Surrogate-model predictions

formula; case; theory; result
germanium; In_Ge substitutional defect as a nearest neighbour of Si substituting for Ge; ML-predicted HSE06; binding energy for In_Ge(-1) + Si_Ge(0) → In_Ge–Si_Ge(-1) 0 eV
4H-SiC; fluorine replacing a carbon atom next to substitutional oxygen on the silicon sublattice; ML-predicted HSE06; equilibrium binding energy at the valence band's top 1.33 eV